We used a machine-learned model to estimate what the named method would give for every value below; these are not calculations or measurements. Some random noise has been added.

Within the surrogate r²SCAN approximation, the minimum segregation energy (interface minus semiconductor interior, at the most favourable site) for nickel at an interstitial site at the interface of silicon(111) with an overlayer of HfIr3 (relaxed from COD 1522740) (remark: an idealized interface) takes the value -1.7 eV.
Within surrogate r²SCAN, the segregation energy (dopant energy at the best interface site minus that inside the semiconductor) for the Ni_i defect placed at the cobalt disilicide-on-silicon(111) interface (remark: an idealized interface) comes to -1.6 eV.
Surrogate r²SCAN segregation energy (best interface site versus semiconductor bulk, negative values favour pile-up) for an extra gold atom between lattice sites located at the SiGe(110)/zirconium digermanide (C49) boundary (remark: an idealized interface): about -2.8 eV.
The predicted segregation energy per atom (most stable interface position minus a position inside the semiconductor) for an interstitial titanium atom located at the silicon(100)/a-Ta0.9Nb0.1O2.5 boundary (remark: an idealized interface; a learned potential made the glass), using surrogate r²SCAN, is about -1.7 eV.
Entry for the tantalum diboride/SiGe(110) heterointerface hosting one zinc atom in place of a host Si atom (remark: an idealized interface): surrogate r²SCAN segregation energy = -1.40 eV.
[surrogate r²SCAN] The segregation energy per dopant atom for oxygen at an interstitial site at the interface between strontium and germanium(111) (remark: an idealized interface) is -3.04 eV.
Surrogate r²SCAN interfacial segregation energy (energy at the preferred interface site, taking the semiconductor interior as zero) for the Ti2In5 (relaxed from COD 7222709)/silicon(111) heterointerface hosting phosphorus occupying one Si site (remark: an idealized interface): about -0.8 eV.
For substitutional tin on the Ge site placed at the zirconium monosilicide-on-germanium(100) interface (remark: an idealized interface), the segregation energy (negative when the best interface site is more stable than a site inside the semiconductor) expected from surrogate r²SCAN is -0.3 eV.
Surrogate r²SCAN interfacial segregation energy (energy at the preferred interface site, taking the semiconductor interior as zero) for one silicon atom in place of a host Ge atom at the cadmium/germanium(100) interface (remark: an idealized interface): 0.2 eV.
Surrogate r²SCAN segregation energy (dopant energy at the best interface site minus that inside the semiconductor) for an extra manganese atom between lattice sites in the interfacial region of osmium/silicon(100) (remark: an idealized interface): -1.67 eV.
Evaluating the dopant segregation energy for a single sodium interstitial sitting between the Sc3Si5 film and the SiGe(110) surface (remark: an idealized interface) with surrogate r²SCAN gives about -1.6 eV.
In the surrogate r²SCAN description of the manganese interstitial at the junction of lanthanum disilicide and SiGe(110) (remark: an idealized interface), the bulk-to-interface segregation energy is -1.8 eV.
Turning to the Na_i defect at the interface that silicon(110) forms with sodium (remark: an idealized interface), the surrogate r²SCAN interface segregation energy (referenced to the dopant inside the semiconductor, negative if the best interface site attracts it) amounts to -1.75 eV.
The surrogate r²SCAN number for the interface segregation energy (referenced to the dopant inside the semiconductor, negative if the best interface site attracts it) of one palladium atom in an interstitial position sitting between the vanadium disilicide film and the germanium(110) surface (remark: an idealized interface) is about -2.1 eV.
Question: For one boron atom in place of a host Si atom at the silicon(100) face beneath a layer of Re2P (remark: an idealized interface), what is the segregation energy (final minus initial energy as the dopant leaves the semiconductor interior for the best interface site) in surrogate r²SCAN? Answer: -1.20 eV.
Here the minimum segregation energy (interface minus semiconductor interior, at the most favourable site) for arsenic occupying one Ge site at the buried interface of C49-TiSi2-covered germanium(100) (remark: an idealized interface) is given by surrogate r²SCAN as -1.82 eV.
